Calculated results with some random noise added

monoclinic HfO2, Si_Hf substitutional defect as a nearest neighbour of S on the O sublattice
functional: approximate HSE06
remark: S_O–Si_Hf(+4) has rearranged away from the named sites; a level of S_O–Si_Hf may be missing
transition level above valence band (+4/0): 2.66 eV